Estimates for ideal, clean interfaces

Formula; Functional; Work of separation [J/m²]
Pnma Sr2Sn(001) with a Pnma PrScO3(100) overlayer; surrogate r2SCAN+rVV10; 1.07
Fm-3m Rh(111) with an I4_1md TaAs(103) overlayer; surrogate r2SCAN+rVV10; 3.64
R-3m RbDyS2(0001) with a P2_1/m Zn3Mo2O9(001) overlayer; surrogate r2SCAN+rVV10; 0.46
P63/mmc NiAs(10-11) on Pnma ZrPtGe(001); surrogate r2SCAN+rVV10; 2.71
P-3m1 Sm2O2Se(01-11) on Pnma GeSe(100); surrogate r2SCAN+rVV10; 0.34
Pnma YCuS2(100) with an I4/mmm CaO2(001) overlayer; surrogate r2SCAN+rVV10; 0.51
Pnma Pd3B(010) with a P6/mmm NdGa2(0001) overlayer; surrogate r2SCAN+rVV10; 3.36
Pnma Sr3GeO(010) with a Pnna GeAsSe(001) overlayer; surrogate r2SCAN+rVV10; 0.74